Estimates for ideal, clean interfaces

P21/c Pt5Se4(001) on P-6m2 LiPd(10-10) / ML-predicted r2SCAN+rVV10 / ideal work of separation 2.08 J/m^2